{"formula": "Ba1 Co1 In1", "sg": "No. 12", "xc": "ML-r2SCAN", "plasma frequency [eV]": 2.3}
{"formula": "As1 La1 N1 Zn1", "sg": "No. 160", "xc": "ML-r2SCAN", "plasma frequency [eV]": 3.3}
{"formula": "Sr2Cu7", "sg": "R-3m", "xc": "ML-r2SCAN", "plasma frequency [eV]": 4.1}
{"formula": "Ho1 In1 Rh1", "sg": "No. 189", "xc": "ML-r2SCAN", "plasma frequency [eV]": 3.4}
{"formula": "Sc2TaC2Br", "sg": "P-6m2", "xc": "ML-r2SCAN", "plasma frequency [eV]": 2.6}
{"formula": "Sr2Ni4Ir3C3", "sg": "C2/c", "xc": "ML-r2SCAN", "plasma frequency [eV]": 2.5}
{"formula": "Na4 Si23", "sg": "No. 223", "xc": "ML-r2SCAN", "plasma frequency [eV]": 2.2}
{"formula": "Ga1 Hf1 N2 V2", "sg": "No. 194", "xc": "ML-r2SCAN", "plasma frequency [eV]": 2.4}
{"formula": "Sn4 Sr3 Zn4", "sg": "No. 71", "xc": "ML-r2SCAN", "plasma frequency [eV]": 2.8}
{"formula": "As1 S11 Sc12 Se2", "sg": "No. 123", "xc": "ML-r2SCAN", "plasma frequency [eV]": 4.1}
{"formula": "Zr6MoMg5", "sg": "P2/m", "xc": "ML-r2SCAN", "plasma frequency [eV]": 2.2}
{"formula": "Sr8Mg11Ga9Sn12", "sg": "P-62c", "xc": "ML-r2SCAN", "plasma frequency [eV]": 2.1}
{"formula": "Ge1 Mn1 Te3", "sg": "No. 148", "xc": "ML-r2SCAN+rVV10", "plasma frequency [eV]": 2.0}
{"formula": "NaLaTi3Bi5", "sg": "C2/m", "xc": "ML-r2SCAN+rVV10", "plasma frequency [eV]": 2.2}
{"formula": "Al1 Pb3 Zr5", "sg": "No. 193", "xc": "ML-r2SCAN", "plasma frequency [eV]": 2.6}
{"formula": "PbPd10Si6", "sg": "Cmce", "xc": "ML-r2SCAN", "plasma frequency [eV]": 2.9}
{"formula": "La2RuGa2", "sg": "C2/m", "xc": "ML-r2SCAN", "plasma frequency [eV]": 2.4}
{"formula": "RuCu6Ag", "sg": "P4/mmm", "xc": "ML-r2SCAN", "plasma frequency [eV]": 4.2}
{"formula": "Mg4RhAg", "sg": "P4/mmm", "xc": "ML-r2SCAN", "plasma frequency [eV]": 5.8}
{"formula": "As1 Mg1 O6 Sr1", "sg": "No. 149", "xc": "ML-r2SCAN", "plasma frequency [eV]": 0.8}
{"formula": "Ba3 Pt7 Sn2", "sg": "No. 166", "xc": "ML-r2SCAN", "plasma frequency [eV]": 3.4}
{"formula": "Cu1 Ni1 S4 Y1", "sg": "No. 91", "xc": "ML-r2SCAN+rVV10", "plasma frequency [eV]": 0.7}
{"formula": "Hf3 Sr1", "sg": "No. 123", "xc": "ML-r2SCAN", "plasma frequency [eV]": 3.2}
{"formula": "CaScPtGe2", "sg": "P4/nmm", "xc": "ML-r2SCAN", "plasma frequency [eV]": 3.7}
{"formula": "C2 In1 Mn4 Zn1", "sg": "No. 187", "xc": "ML-r2SCAN", "plasma frequency [eV]": 2.4}
{"formula": "Ba3Sr3Cr2C6", "sg": "R-3m", "xc": "ML-r2SCAN", "plasma frequency [eV]": 1.6}
{"formula": "Ag2 Ga5 Pd4 Y1 Zr2", "sg": "No. 127", "xc": "ML-r2SCAN", "plasma frequency [eV]": 3.5}
{"formula": "La4RhS3", "sg": "R-3m", "xc": "ML-r2SCAN", "plasma frequency [eV]": 2.7}
{"formula": "Ca1 Rh2 Sn3", "sg": "No. 26", "xc": "ML-r2SCAN", "plasma frequency [eV]": 3.4}
{"formula": "Ag8 Ca1 Ni2", "sg": "No. 12", "xc": "ML-r2SCAN", "plasma frequency [eV]": 4.7}
{"formula": "Ga1 In3 Sb8 V4", "sg": "No. 44", "xc": "ML-r2SCAN", "plasma frequency [eV]": 1.4}
{"formula": "Ga4 Ir1 La1", "sg": "No. 63", "xc": "ML-r2SCAN", "plasma frequency [eV]": 4.4}